Properties predicted by machine learning for known or invented materials (not simulated directly).

[ML-r2SCAN meta-GGA] C15H21N2P (space group P-1, no. 2): electronic permittivity by r2SCAN = 2.76
[ML-r2SCAN+rVV10] D03 LaMg3 (100)/tetragonal SnO (001) (remark: this method failed a lab check): work of separation = 0.80 J/m²
[ML-r2SCAN meta-GGA] Ga2AgHf (space group P4/mmm, no. 123): phonon-limited resistivity at 300 K = 11.7 μΩ cm
[ML-r2SCAN+rVV10] ZrCoSi (space group P-62m), (10-10) surface: work function = 3.72 eV
[ML-r2SCAN with HSE06's shift] strontium silicon oxynitride glass (Si/(Sr+Si) = 0.48, N/(N+O) = 0.05) (remark: a learned potential made the glass; this method failed a lab check): predicted Tauc gap = 5.40 eV
[ML-r2SCAN+rVV10] C13H13ClN4O6 (space group P-1, no. 2): predicted band gap = 2.23 eV
[ML-r2SCAN meta-GGA] Ta2AlC–ZnO (0001) interface: interface energy = -3.33 J/m²
[ML-r2SCAN+rVV10 with HSE06 band edges] film of orthorhombic Si2N2O (100) on trigonal GeO2 (10-10): valence offset (film less substrate) = 1.63 eV